Estimates, from a fitted model

For each compound: ML-estimated fundamental gap [eV]; ML-estimated highest Γ-point phonon frequency [cm⁻¹]
Sr<sub>2</sub>Ge<sub>2</sub>H<sub>6</sub>Ru<sub>3</sub>O<sub>15</sub>: 1.65 1919
Sb<sub>1.98</sub>Bi<sub>0.02</sub>Se<sub>3</sub>: 1.10 217
Ca<sub>6</sub>Yb<sub>2</sub>GeSe<sub>11</sub>: 1.79 278
Ti<sub>2</sub>Fe<sub>2</sub>S<sub>2</sub>O<sub>5</sub>: 1.15 675
Cs₀.₀₁ErAg₀.₉₉Te₂: 1.26 157
CuMnO<sub>6</sub>Pb<sub>2</sub>: 1.10 651
Ni11P6O26: 4.77 1099
FeCr<sub>2</sub>S<sub>3.9</sub>Br<sub>0.1</sub>: 1.04 379
Nd<sub>2</sub>CCl<sub>2</sub>: 0.53 472
In<sub>4</sub>FeS<sub>7</sub>: 1.41 351
Cs<sub>2</sub>SF<sub>6</sub>: 4.83 656
CsK<sub>1.75</sub>Na<sub>5.25</sub>S<sub>4</sub>: 3.13 245
Rb<sub>0.75</sub>Cs<sub>2.25</sub>SbO<sub>3</sub> (#198): 3.52 604
CsAg<sub>2</sub>BS<sub>3</sub> (#62): 2.74 948
ordered In<sub>0.5</sub>Al<sub>0.5</sub>Sb: 1.09 315
Ba6Gd3Nb3Ga4O24: 4.00 782